These calculated values have been blurred a little, so none is exact

| Compound | System | Theory | Long-range migration barrier (along [0 0 1]) [eV] |
|---|---|---|---|
| polar orthorhombic HfO2 | interstitial Al atom [+1] | approximate HSE06 | 2.37 |